Surrogate-model predictions

At the surrogate HSE06 level, the nearest-neighbour pair of the In-on-B substitution and Hf at a site normally held by B in bulk hexagonal BN shows a complex binding energy for total charge +1 of 0.36 eV. At the estimated HSE06 level, a nearest-neighbor pair of Ga at a La site and substitutional Ag on the La sublattice in hexagonal La2O3 (P-3m1) shows an energy gain upon Ag_La(0) + Ga_La(+1) → Ag_La–Ga_La(+1) of 0.58 eV. According to surrogate HSE06, the Ni interstitial immediately neighbouring a single S atom replacing Si in 3C-SiC has a Fermi-level-dependent binding energy at the conduction band's bottom of 0.79 eV. According to estimated HSE06, the 1NN complex of substitutional La on the Sc site with the V_O defect in bixbyite Sc2O3 has a binding energy (attraction positive) for La_Sc(-2) + v_O(-1) → La_Sc–v_O(-3) of 0.56 eV. At the ML-HSE06 level, the nearest-neighbour pair of substitutional F on the O site and La occupying one Be site in wurtzite BeO shows a pair binding energy for a Fermi level at mid-gap of -0.21 eV. According to ML-HSE06, the Sc_Mg-Cu_i pair in rock-salt MgO has a binding energy of the 0 complex of 1.12 eV. According to estimated HSE06, a complex of a phosphorus atom occupying a hafnium site and strontium on the hafnium site in o-HfO2 (Pca21) has a complex binding energy, P_Hf(-1) + Sr_Hf(-2) → P_Hf–Sr_Hf(-3) of 0.25 eV. According to ML-HSE06, one O atom in an interstitial position and the Co_i defect on neighbouring sites in diamond has a binding energy for E_F pinned at mid-gap of 1.14 eV. According to ML-estimated HSE06, a complex of O at a site normally held by Zr and a single La atom replacing Hf at nearest-neighbour separation in HfZrO4 (Pc) (an ordered alloy) has a fixed-charge binding energy for La_Hf(-1) + O_Zr(-5) → La_Hf–O_Zr(-6) of 0.32 eV. According to estimated HSE06, the 1NN complex of the Ti-on-Y substitution with a single Al atom replacing Y in bixbyite Y2O3 has a complex binding energy with E_F at mid-gap of 0.43 eV. According to ML-HSE06, Zr substituting for In beside substitutional C on the In sublattice in c-In2O3 has a binding energy with the Fermi level at mid-gap of 0.18 eV. At the ML-predicted HSE06 level, the Y_Hf substitutional defect with an empty Si lattice site as its nearest neighbour in HfSiO4 (I41/amd) shows an energy gain upon Y_Hf(-1) + v_Si(+2) → Y_Hf–v_Si(+1) of 1.22 eV.